ML-DFT (r2SCAN) gives Ta4GeB in P4/nbm an energy of formation of -0.49 eV per atom.

ML-r2SCAN+rVV10 with HSE06 band edges predicts that C2/c Ta2O5(111) on R-3c Ga2O3(01-12), fit 2 has a valence offset (film less substrate) of 0.22 eV.

ML-hybrid DFT (HSE06) predicts that SrCaGe2P2N2 in P-42m has an electronic permittivity of 6.99.

ML-r2SCAN+rVV10 predicts that TiAl(101) on Pd2Si(0001) (Fe2P structure) (remark: this method failed a lab check) has a work of separation of 3.26 J/m².

ML-r2SCAN+rVV10 predicts that a CdF2(110)/Sr2TiO4(001) junction (remark: this method failed a lab check) has a work of separation of 1.45 J/m².

ML-r2SCAN+rVV10 gives LiGeBr2Cl in P4/mmm a hole mass of 0.162 m_e.

ML-r2SCAN+U predicts that FrCo(CO3)2 in R-3 has a mean electron mass of 4.9 electron masses.

ML-DFT (r2SCAN) gives Li2SnTe3 in Cmc2_1 an energy of formation of -0.68 eV per atom.

an ML model of a dielectric-dependent hybrid+SOC predicts that the Ca0.5Pb0.5Zr0.25Ti0.75O3/SrTiO3 heterojunction, (001) orientation, at the in-plane lattice constant of BaHf0.75Sn0.25O3 (remark: this method failed a lab check) has an electron barrier from the first layer into the second of 0.01 eV.

ML-DFT (r2SCAN) predicts that GaP(110) contacted by MgAg has an interface energy of 0.57 J/m².

ML-r2SCAN with HSE06's shift gives a-Te0.72Ti0.18Bi0.07Al0.03O1.95 (remark: a learned potential made the glass; this method failed a lab check) a predicted Tauc gap of 3.57 eV.

ML-r2SCAN+U gives CuNiV4O12 in P-1 a bulk modulus of 74 GPa.

ML-DFT (PBEsol) predicts that the (210) surface of MgMn10Al16BiPd in Pnma has a work function of 4.27 eV.

ML-DFT (r2SCAN) predicts that MgNi18In4SnN6(20-1) in C2/m has a work function of 4.53 eV.

ML-r2SCAN+rVV10 with HSE06 band edges predicts that Bi substituting for Te (Bi(Te)) in ordered Sn0.5Ge0.5Te in R3m (in the growth that favours it most) (remark: further charges may be stable) has a formation energy with Fermi level in mid gap of 0.30 eV.

ML-DFT (r2SCAN) predicts that Sr5Ca4CdTe10 in P2/m has a bulk modulus of 37.2 GPa.